Calculated results with some random noise added

When an interstitial H atom immediately neighbouring Y occupying one Al site in wurtzite AlN is calculated with approximate HSE06, the charge transition level (+1/-1) below the conduction band minimum is 2.29 eV.